Approximate values: calculated results with some random noise added.

Method: approximate DFT-HSE06; property: metastable (+1/0) CTL below the CBM; structure: Hf on La's site next to Si on La's site in hexagonal La2O3 (P-3m1) (remark: the host may rearrange around Hf_La–Si_La(0)); value: about 1.70 eV.
The metastable (+2/+1) CTL below the CBM that approximate DFT-HSE06 assigns to the vacancy–carbon complex (VAl–CN) in AlN (remark: C_N–v_Al(+2) can rearrange into a lower defect; C_N–v_Al(+2) may not be converged; C_N–v_Al can rearrange into a lower defect) is about 1.89 eV.
The metastable (−3/−4) CTL below the CBM obtained with approximate DFT-HSE06 for Ga on Hf's site next to W on Hf's site in HfZrO4 (Pc, an ordered alloy) (remark: some electrons of Ga_Hf–W_Hf(-4) may be the host's own; a level of Ga_Hf–W_Hf may be missing) is about 0.5 eV.
In the approximate DFT-HSE06 description of a vacancy of O next to interstitial H in monoclinic HfO2 (P21/c) (remark: the atom fills the vacancy), the metastable (+1/0) CTL below the CBM is 0.59 eV.
For a zinc–sulfur divacancy (VZn–VS) in zincblende ZnS (remark: the host may rearrange around v_S–v_Zn(+2)), the metastable (+2/+1) CTL below the CBM at the approximate DFT-HSE06 level of theory is about 2.96 eV.
In approximate DFT-HSE06, the metastable (0/−1) CTL below the CBM associated with the germanium–fluorine complex (GeAl–FO) in corundum (Al$_2$O$_3$) is 0.29 eV.
In approximate DFT-HSE06, the metastable (+1/0) CTL below the CBM associated with the vacancy–silicon complex (VP–SiGa) in GaP (remark: Si_Ga–v_P can rearrange into a lower defect) is 1.00 eV.
[approximate DFT-HSE06] The metastable (+2/+1) CTL below the CBM for the nitrogen–lithium complex (NO–LiZn) in ZnO (remark: the host may rearrange around Li_Zn–N_O(+2)) is 1.6 eV.
We report the approximate DFT-HSE06 metastable (−2/−3) CTL below the CBM for the oxygen–magnesium complex (O$_{\mathrm{i}}$–Mg$_{\mathrm{Si}}$) in beta-Si$_3$N$_4$ (P6$_3$/m) (remark: Mg_Si–O_i can rearrange into a lower defect) as 2.10 eV.
With approximate DFT-HSE06, the metastable (0/−1) CTL below the CBM for In on Ga's site next to interstitial F in wurtzite GaN (P63mc) (remark: In_Ga–F_i can rearrange into a lower defect) is about 2.5 eV.
Evaluating the metastable (+2/+1) CTL below the CBM for the tellurium–oxygen complex (TeP–OP) in GaP with approximate DFT-HSE06 gives 1.14 eV.
The value we adopt for the approximate DFT-HSE06 metastable (+2/+1) CTL below the CBM of the sulfur–oxygen complex (SN–ON) in cubic BN is 1.73 eV.
Next is Mg on Ti's site next to a vacancy of O in tetragonal SrTiO3 (I4/mcm) (remark: sensitive to the host's soft mode; the perfect host can distort, which the reference lacks), where approximate DFT-HSE06 puts the metastable (+1/0) CTL below the CBM at 3.07 eV.
Here the metastable (0/−1) CTL below the CBM for the vacancy–silicon complex (VSb–SiSb) in GaSb (remark: Si_Sb–v_Sb can rearrange into a lower defect) is given by approximate DFT-HSE06 as 0.41 eV.
The approximate DFT-HSE06 number for the metastable (−1/−2) CTL below the CBM of the hydrogen–vacancy complex (H$_{\mathrm{i}}$–V$_{\mathrm{Al}}$) in rhombohedral perovskite AlLaO$_3$ is 4.27 eV.
For the lithium–carbon complex (Li$_{\mathrm{i}}$–C$_{\mathrm{O}}$) in m-HfO$_2$, the approximate DFT-HSE06 metastable (+4/+3) CTL below the CBM is about 2.6 eV.
